Estimated by a model fitted to DFT

c-indium(III) oxide, complex formed by In-site Na and a F interstitial defect by ML-predicted HSE06 -> Eb (isolated defects minus complex) for neutral pair from neutral constituents 1.17 eV
α-aluminum oxide (R-3c), complex formed by Al-site Sn and an O interstitial by surrogate HSE06 -> Eb (isolated defects minus complex) for neutral pair from neutral constituents 2.04 eV
diamond cubic Si (Fd-3m), Pt on Si's site next to interstitial Cu by ML-estimated HSE06 -> Eb (isolated defects minus complex) for Fermi level at the valence band maximum 0.05 eV
tetragonal tin monoxide (P4/nmm), diffusion of interstitial Co, +3 charge state by ML-r2SCAN -> migration barrier 1.06 eV
monoclinic HfO2 (P21/c), K on Hf's site next to Lu on Hf's site by ML-estimated HSE06 (remark: shallow levels aren't counted) -> transition level (−2/−4) below Ec 3.52 eV
bixbyite scandia (Ia-3), diffusion of interstitial C, +2 charge state by ML-estimated r2SCAN -> migration barrier 1.61 eV
3C-silicon carbide, complex formed by C-site Au and C-site Ga by ML-HSE06 (remark: shallow levels aren't counted) -> double acceptor level (−1/−2) below Ec 0.39 eV
α-quartz germania (P3_121), O-vacancy-assisted migration of O-site C, neutral by ML-estimated r2SCAN -> migration barrier 3.1 eV